Formula & Method & Estimated first layer's gap [eV] \\
\hline
junction between InₓGa₁₋ₓP (x = 0.5) and Al₀.₄₃₇₅Ga₀.₅₆₂₅As₀.₁₈₇₅P₀.₈₁₂₅ on InP(001) & ML-HSE06 + SOC & 1.37 \\
junction between InₓGa₁₋ₓAs (x = 0.875) and CdS on Si(001) & ML-HSE06 + SOC & 0.333 \\